Estimated by a model fitted to DFT

When hexagonal Hf₃Al₃C₅ (0001) on an orthorhombic CaTi₂O₄ (001) substrate is calculated with ML-predicted r2SCAN+rVV10, the work of separation (WoS) is 2.33 J/m^2. When orthorhombic Nb₅B₆ (010) on a tetragonal Hf₃Si₂ (100) substrate is calculated with ML-predicted r2SCAN+rVV10, the work of separation (WoS) is 4.34 J/m^2. When cubic ZnFe₂O₄ (100) on a cubic CrN (100) substrate is calculated with ML-predicted r2SCAN+rVV10, the work of separation (WoS) is 2.02 J/m^2. When Sr(001) on Mg-ended KMgF3(001) (cubic perovskite structure) is calculated with ML-predicted r2SCAN+rVV10 (remark: this method failed a lab check: a work of adhesion's change between two substrates), the interfacial cleavage energy is 0.35 J/m^2. When antiperovskite Ti₃AlC (110) on a M-LiTa₃O₈ (110) substrate is calculated with ML-predicted r2SCAN+rVV10 (remark: this method failed a lab check: work of separation), the work of separation (WoS) is 3.05 J/m^2. We ran ML-predicted r2SCAN+rVV10 on C49 ZrSi₂ (010) on an orthorhombic SiSe₂ (010) substrate (remark: this method failed a lab check: work of separation) and found that its work of separation (WoS) is 1.28 J/m^2. We ran ML-predicted r2SCAN+rVV10 on Al(111) on MoB(112) (α-MoB structure) (remark: this method has passed no lab check, and failed one on pairs that react) and found that its interfacial cleavage energy is 3.07 J/m^2. We ran ML-predicted r2SCAN+rVV10 on P42/mnm RuO2(101) on Cmce Ga(001) and found that its work of separation (WoS) is 1.72 J/m^2.